Sm4Cd2PdPtO12 (P21/c) by ML-r²SCAN → electron band mass 2.72 m0
V6Ru5Ir (P2/m, monoclinic), (11-2) facet by ML-RPBE → O adsorption energy (RPBE) -1.85 eV
Mg3Rh4Ge (I4/mmm, tetragonal) by ML-r²SCAN → plasma frequency 5.66 eV
La3Pd4Zn4 (Immm), (011) surface by ML-GGA-PBEsol → surface energy 1.10 J/m²